Calculated results with some random noise added

Formula	Case	Theory	Remark	Result
β-Ga2O3	complex of aluminum substituting for gallium and nitrogen at an oxygen site	approximate HSE06	-	binding energy of the neutral pair -0.34 eV
ZrO2	mobile interstitial W, q = +6, monoclinic	approximate r2SCAN	r2SCAN's barrier changed by -0.81 eV from the smaller supercell to the larger, so it may not be converged in the cell's size; The r2SCAN search in 96 sites also met a path whose top is at only about 2.0 eV	hopping barrier for long-range diffusion (along [1 0 1]) 2.24 eV
monoclinic HfO2	complex of the V_Hf defect and F occupying one O site at nearest-neighbour separation	approximate HSE06	the host may rearrange around F_O–v_Hf(-1); the host may rearrange around v_Hf(-2)	energy lowering upon pairing, F_O(+1) + v_Hf(-2) → F_O–v_Hf(-1) 1.85 eV
wurtzite GaN	nearest-neighbour pair of C at a site normally held by N and Li at a site normally held by Ga	approximate HSE06	C_N–Li_Ga can rearrange into a lower defect	binding energy of the pair in charge state -2 0.35 eV